Predictions of a model fitted to DFT for real and hypothetical materials (not first-principles results):

[ML-HSE06] Li2CrNiO4 (space group #15): estimated least direct gap = 2.15 eV
[ML-HSE06] Zn2CuW2TeO12 (space group #13): lead of parallel spins over the best other order = -2 meV per magnetic atom